A fitted model's guesses for possibly hypothetical materials:

We ran ML-r²SCAN on lanthanum tungsten nitride (LaWN₃) (space group Pna2₁) and found that its estimated band gap is 1.3 eV.

When SrCa2SnSe4 (space group P2/m) is calculated with ML-r²SCAN and r²SCAN+rVV10, the high-frequency dielectric constant is 6.6.

When a crystalline Nb₃W/a-HfO₂ stack is calculated with ML-r²SCAN (remark: a learned potential made the glass; this method failed a lab check), the effective work function (EWF) is 3.8 eV.

When HfYF₇ (space group I-43m) is calculated with ML-DD-RSH-CAM with spin-orbit coupling, the estimated band gap is 11.3 eV.

We ran ML-r²SCAN on Ba-doped Mo at 600 K and found that its GB segregation free energy is -2.5 eV.

When FeCo₂Si deposited on Ge(100) is calculated with ML-r²SCAN with HSE06 band edges (remark: this method failed a lab check), the electron barrier height is 0.6 eV.

We ran ML-r²SCAN on MoWMgZnC₄ (space group P3m1) and found that its estimated band gap is 0.0 eV.

When Ni₂Ga₉Zn₁₂Ti (space group C2/m) is calculated with ML-r²SCAN, the K_0 is 93 GPa.

When Cr₂MnSbTe₆ (space group P-31m) is calculated with ML-r²SCAN, the K_0 is 43 GPa.

We ran ML-r²SCAN on Ni₃Ir₂Ca (space group Cmcm) and found that its intraband plasma frequency is 3.4 eV.

We ran ML-r²SCAN+rVV10 on a Ta₂N(0001)/Bi₂O₂S(110) stack, coincidence cell 2 (remark: this method failed a lab check) and found that its ideal work of separation is 3.1 J/m².

When Pd deposited on c-BN(001) is calculated with ML-r²SCAN with HSE06 band edges (remark: this method failed a lab check), the electron barrier height is 3.6 eV.